Estimated by a model fitted to DFT

Formula, Functional, Work of separation [J/m²]
RuSb2(110) [Pnnm] on KPrS2(10-14) [R-3m], estimated r2SCAN+rVV10, 0.46